# Properties predicted by machine learning for possibly hypothetical materials (not simulated directly)

According to ML-DFT-r2SCAN, the intermetallic Mn3Pt7(221) surface [Cmmm, orthorhombic] has a WF of 5.00 eV.

At the ML-DFT-r2SCAN level, CaPGe [C2/m, monoclinic] shows an estimated bandgap of 0.00 eV.

At the ML-DFT-r2SCAN level, KMg4TaO7 (potassium magnesium tantalum oxide) [P63mc, hexagonal] shows an average lattice thermal conductivity κL at 300 K without isotope scattering (Boltzmann transport equation, r2SCAN) of 7.6 W/mK.

According to ML-HSE06 + SOC, the In0.1875Al0.1875Ga0.625As/In0.3125Ga0.6875As interface, (001) orientation, at the in-plane lattice constant of In0.375Al0.625As (remark: this method failed a lab check) has a valence band offset of In0.1875Al0.1875Ga0.625As with respect to In0.3125Ga0.6875As of -0.07 eV.

At the ML-DFT-HSE06 level, amorphous Sb86Sc14 oxynitride with 36% N (remark: a learned potential made the glass) shows an estimated Eg including tail states of 2.59 eV.

At the ML-HSE06 + SOC level, the Al0.375Ga0.625Sb/indium arsenide interface, (110) orientation, at the in-plane lattice constant of Al0.375Ga0.625Sb (remark: this method failed a lab check) shows a conduction band offset of InAs with respect to Al0.375Ga0.625Sb of -1.27 eV.

According to ML-r²SCAN+rVV10, Na(110) on MoSi2(110) (molybdenum disilicide structure) (remark: this method failed a lab check) has an interface separation energy of 1.18 J m⁻².

According to ML-HSE06 + SOC, the indium arsenide/GaAs0.3125Sb0.6875 interface, (001) orientation, at the in-plane lattice constant of In0.25Ga0.75Sb (remark: this method failed a lab check) has a valence band offset of InAs with respect to GaAs0.3125Sb0.6875 of -0.49 eV.

At the ML-r²SCAN+rVV10 level, LiCa3InSn9S14 [P-1] shows a modulus of rigidity of 27.3 GPa.

At the ML-DFT-r2SCAN level, Os2NbV [P4/mmm] shows a ħω_p of 5.79 eV.

According to ML-DFT-r2SCAN, zirconia with a crystalline Nb3ZrN4 metal gate, with 7 interfacial O atoms per nm² (remark: a learned potential made the glass) has a work of adhesion Wad for rigid separation of 4.50 J m⁻².

According to ML-DFT-r2SCAN, the (100) surface of Np2Tc3Si4 (neptunium technetium silicide) [P21/c, monoclinic] has a WF of 4.20 eV.